Surrogate-model predictions

SiO$_{2}$ (silica) (P3$_{2}$21), S interstitial migration, α-quartz, doubly positive by ML-DFT-r2SCAN -> migration barrier 0.91 eV
A-type lanthanum oxide, Ge$_\text{La}$-N$_\text{O}$ associate by surrogate DFT-HSE06 (remark: shallow levels aren't counted) -> transition level above valence band (+4/+3) 1.74 eV
monoclinic hafnium oxide (P2$_{1}$/c), Na$_\text{Hf}$-Si$_\text{Hf}$ associate by surrogate DFT-HSE06 (remark: shallow levels aren't counted) -> transition level below conduction band (+1/0) 5 eV
sinoite (disilicon dinitride oxide), C$_\text{N}$-Cl$_\text{N}$ associate by ML-predicted DFT-HSE06 -> binding energy (positive if they attract) (Fermi level at the conduction band's bottom) -0.86 eV
h-BN (P63/mmc), F on N's site next to a vacancy of B by surrogate DFT-HSE06 (remark: shallow levels aren't counted) -> transition level below conduction band (-1/-2) 0.92 eV
WSe2 (P63/mmc), Hf migration by the interstitial mechanism, bulk 2H, charge +2 by estimated DFT-r2SCAN -> migration barrier 1.74 eV
alpha-Al2O3 (R-3c), In on Al's site next to K on Al's site by ML-DFT-HSE06 (remark: shallow levels aren't counted) -> transition level below conduction band (0/-1) 6.38 eV
monoclinic gallium oxide, Ga monovacancy paired with a vanadium interstitial defect by ML-predicted DFT-HSE06 (remark: shallow levels aren't counted) -> transition level above valence band (0/-1) 2.7 eV
anatase (titanium dioxide), N$_\text{O}$-Ni$_\text{i}$ associate by estimated DFT-HSE06 -> binding energy (positive if they attract) (N_O(-1) + Ni_i(+1) → N_O–Ni_i(0)) 0.32 eV
HfZrO$_{4}$ (HZO) (Pc), Ga$_\text{Hf}$-O$_\text{i}$ associate, ordered mixed crystal by estimated DFT-HSE06 -> binding energy (positive if they attract) (Ga_Hf(0) + O_i(+2) → Ga_Hf–O_i(+2)) 0.95 eV
monoclinic zirconia (P2$_{1}$/c), Ta at the Zr position paired with a vanadium interstitial defect by surrogate DFT-HSE06 -> binding energy (positive if they attract) (Ta_Zr(+1) + vanadium_i(0) → Ta_Zr–vanadium_i(+1)) 0.24 eV
W (Im-3m), Cd migration by the vacancy mechanism, bcc, on W's site, paired with a vacancy of W by surrogate DFT-r2SCAN -> migration barrier 2.08 eV
SiC (silicon carbide) (P6$_{3}$mc), vacancy-assisted diffusion of substitutional Co on C sites, 4H, singly positive by ML-estimated DFT-r2SCAN -> migration barrier 4.57 eV
tetragonal strontium titanate (I4/mcm), Ag$_\text{Ti}$-Si$_\text{Ti}$ associate by surrogate DFT-HSE06 (remark: shallow levels aren't counted) -> transition level above valence band (0/-1) 0.7 eV
Si (silicon), C$_\text{i}$-Na$_\text{i}$ associate by ML-estimated DFT-HSE06 -> binding energy (positive if they attract) (between neutral defects) 1.2 eV
HfSiO4 (I41/amd), Mn migration by the interstitial mechanism, zircon-type, charge 0 by ML-DFT-r2SCAN -> migration barrier 0.63 eV
GaN (gallium nitride), B$_\text{Ga}$-Sr$_\text{Ga}$ associate by ML-DFT-HSE06 -> binding energy (positive if they attract) (between neutral defects) 1.02 eV
hexagonal germanium dioxide, B$_\text{Ge}$-N$_\text{O}$ associate by ML-predicted DFT-HSE06 -> binding energy (positive if they attract) (B_Ge(0) + N_O(+2) → B_Ge–N_O(+2)) 2.75 eV
diamond (carbon), S$_\text{C}$-Mn$_\text{i}$ associate by ML-estimated DFT-HSE06 -> binding energy (positive if they attract) (between neutral defects) 3.07 eV
zinc-blende GaP (F-43m), Hf on Ga's site next to Ti on Ga's site by ML-estimated DFT-HSE06 -> binding energy (positive if they attract) (Hf_Ga(+1) + Ti_Ga(-1) → Hf_Ga–Ti_Ga(0)) 0.52 eV
Ge (germanium), In$_\text{Ge}$-Zn$_\text{Ge}$ associate by ML-DFT-HSE06 (remark: shallow levels aren't counted) -> transition level above valence band (-1/-2) 0.33 eV
AlN (aluminum nitride), As$_\text{N}$-S$_\text{N}$ associate by ML-predicted DFT-HSE06 (remark: shallow levels aren't counted) -> transition level below conduction band (+3/+2) 5.27 eV
ZnO (zinc oxide), vacancy-assisted diffusion of substitutional La on Zn sites, singly negative by surrogate DFT-r2SCAN -> migration barrier 1.61 eV
CaF$_{2}$ (calcium fluoride) (Fm$\bar{3}$m), Ga interstitial migration, fluorite-type, singly positive by ML-estimated DFT-r2SCAN -> migration barrier 1.21 eV